compound	space group	case	theory	remark	result
Cs3Y3ZrS8	R-3m	-	ML-r2SCAN meta-GGA	-	electronic part of the relative permittivity at the r²SCAN level 4.71
CaAgV6	Cmmm	-	ML-r2SCAN meta-GGA	-	plasma energy 2.47 eV
CsTeO4	R-3	-	ML-r2SCAN meta-GGA	-	electron effective mass m* 4.3 m_0
a-(Al2O3)0.325(ZnO)0.49(SiO2)0.185	-	-	ML-r²SCAN with HSE06's shift	a learned potential made the glass; this method failed a lab check	estimated optical band gap (Tauc) 4.12 eV
BaCu2O4(100) slab	P4/mbm, No. 127	from the bulk band edges	ML-HSE06 hybrid DFT	-	VBM depth below vacuum 7.01 eV
tungsten carbide (10-11) deposited on hexagonal cadmium selenide (0001)A	-	-	ML-r²SCAN+rVV10	this method failed a lab check	W_sep 1.92 J m-2
LiRhGeO4	P-4m2, No. 115	-	ML-r2SCAN meta-GGA	-	electron effective mass m* 0.81 m_0
Ge2P2Se6	R-3, No. 148	-	ML-HSE06 hybrid DFT	-	estimated bandgap 1.68 eV